| formula | space group | case | theory | remark | result |
|---|---|---|---|---|---|
| crystalline Ti₃Zn in contact with a-HfSiO₄ | - | - | ML-r2SCAN meta-GGA | a learned potential made the glass | work per unit area to separate the interface without relaxation 3.0 J/m² |
| Ga₆In₈Mg | R-3 | - | ML-r2SCAN meta-GGA | - | ΔE_f 0.1 eV/atom |
| 1L MoTe₂ in contact with ZrSiTe | - | - | ML-r2SCAN+rVV10 with HSE06 band edges | this method failed a lab check | n-type Schottky barrier 1.2 eV |
| Te₇₀S₁₆Ga₉Sb₅ glass | - | - | ML-r2SCAN+D3 | a learned potential made the glass | predicted energy gap excluding band tails 0.9 eV |
| Ge₂Ir₃TeTi | P3 | - | ML-r2SCAN meta-GGA | - | compression modulus 141 GPa |
| MgSb2 | I4122 | temperature: 300 | ML-r2SCAN+rVV10 | - | average lattice thermal conductivity κ_L at 300 K without isotope scattering (Boltzmann transport equation, r2SCAN) 4 W/(m K) |
| KRb₃S₂Se₆Tb₄ | P2₁ | - | ML-r2SCAN+rVV10 | 4f levels left out | predicted energy band gap 2.1 eV |
| CCa₂Co₄Ge₂N | Cmcm | (110) surface plane | ML-r2SCAN meta-GGA | - | electron work function 2.9 eV |